These calculated values have been blurred a little, so none is exact

| crystal | space group | case | theory | remark | result |
|---|---|---|---|---|---|
| monoclinic HfO2 | P21/c | C on O's site next to N on O's site | approximate hybrid DFT (HSE06) | the host may rearrange around C_O–N_O(+5); a level of C_O–N_O may be missing | transition level (5+/3+) below E$_{c}$ 3.09 eV |
| monoclinic zirconia | - | defect pair of substitutional Ga on the Zr site and substitutional N on the O site | approximate hybrid DFT (HSE06) | - | transition level (4+/3+) below E$_{c}$ 4.09 eV |
| wurtzite GaN | P63mc | Mg on Ga's site next to Sc on Ga's site | approximate hybrid DFT (HSE06) | - | acceptor level (0/-) below E$_{c}$ 2.84 eV |
| hexagonal lanthanum oxide | - | defect pair of substitutional Y on the La site and substitutional Y on the La site | approximate hybrid DFT (HSE06) | - | donor level (+/0) below E$_{c}$ 4.35 eV |
| 4H-silicon carbide | - | defect pair of a missing Si atom and the F interstitial | approximate hybrid DFT (HSE06) | v_Si–F_i can rearrange into a lower defect | triple acceptor level (2-/3-) below E$_{c}$ 0.34 eV |
| InGaZnO4 | P2/m | Al on Zn's site next to Sn on Ga's site, an ordered alloy | approximate hybrid DFT (HSE06) | at or just beyond a band edge in HSE06 | transition level (2+/0) below E$_{c}$ -0.18 eV |